Neural-network predictions for known or invented materials (not simulated directly).

| Crystal | Space group | Theory | Result |
|---|---|---|---|
| monoclinic BaMg(CO3)2 (barium magnesium carbonate) | P21/m | ML-HSE06 | optical dielectric constant 2.66 |
| orthorhombic MgO2 (magnesium peroxide) | Pna21 | ML-HSE06 | optical dielectric constant 2.75 |
| Sr7V6Co2Cl4O19 | P-1 | ML-r²SCAN+U and HSE06 | optical dielectric constant 4.46 |
| GeSi8C9 | P3m1 | ML-HSE06 | optical dielectric constant 6.50 |
| tetragonal Np2UVGa2O11 | P4/mmm | ML-HSE06 | optical dielectric constant 4.86 |
| orthorhombic C12H8Br2N4Ni | Pnnm | ML-r²SCAN and r²SCAN+rVV10 | optical dielectric constant 3.25 |
| rhombohedral CaCrPt(AsO4)3 | R3c | ML-HSE06 | optical dielectric constant 3.56 |
| orthorhombic Ba8Sr2Mg2Al2OsTa2W3O30 | Immm | ML-r²SCAN+U | optical dielectric constant 5.51 |
| triclinic K6Mn2ZrO2F10 | P-1 | ML-PBEsol+U | optical dielectric constant 2.45 |
| tetragonal ScYO2Se | I4mm | ML-r²SCAN | optical dielectric constant 5.95 |
| ZnAuS4 | P21/m | ML-r²SCAN | r2SCAN electronic dielectric constant 10.1 |
| orthorhombic Ca2GeS4 | Fddd | ML-r²SCAN and r²SCAN+rVV10 | optical dielectric constant 4.73 |
| monoclinic Ag2ZnPtS4 | P2/c | ML-r²SCAN | r2SCAN electronic dielectric constant 11.5 |
| Au2Fe4O9 | Pbam | ML-HSE06 | optical dielectric constant 5.68 |
| NiMnTi2O6 | R3 | ML-HSE06 | optical dielectric constant 5.22 |
| boron subarsenide (B6As) | - | ML-r²SCAN | optical dielectric constant 7.34 |
| monoclinic K2MoS4 (potassium tetrathiomolybdate) | C2/m | ML-r²SCAN | optical dielectric constant 4.37 |
| cubic Cu6GeWS8 | F-43m | ML-r²SCAN | r2SCAN electronic dielectric constant 7.39 |
| CsKBa2P2O8 | P2/c | ML-r²SCAN and HSE06 | optical dielectric constant 2.72 |
| AuInHfO5 | P4212 | ML-r²SCAN and r²SCAN+rVV10 | optical dielectric constant 5.02 |
| monoclinic TbGeO3Cl | C2/m | ML-HSE06 | optical dielectric constant 3.30 |
| rhombohedral Sc6TeO12 | R-3 | ML-r²SCAN | optical dielectric constant 4.30 |
| rhombohedral Ag2Nb4O11 | R-3c | ML-r²SCAN | r2SCAN electronic dielectric constant 6.35 |
| Ge2SbAs3 | Pbam | ML-r²SCAN | optical dielectric constant 12.1 |
| SrSc2TiO6 | Pm | ML-HSE06 | optical dielectric constant 4.30 |
| orthorhombic KNi2TaS4 | Ama2 | ML-HSE06 | optical dielectric constant 5.28 |
| Rb2GeSi6O15 | C2 | ML-r²SCAN | r2SCAN electronic dielectric constant 2.46 |
| monoclinic RbTlEr4Ta2W4S24 | P2 | ML-PBE0 | optical dielectric constant 4.93 |
| monoclinic BaSn2S3 | Pm | ML-r²SCAN | optical dielectric constant 8.8 |
| rhombohedral YBiO3 | R3c | ML-HSE06 | optical dielectric constant 4.50 |
| tetragonal LaBiO2Br2 | P4mm | ML-r²SCAN | r2SCAN electronic dielectric constant 5.30 |
| Na2GeSiS4 | Pmn21 | ML-HSE06 | optical dielectric constant 4.82 |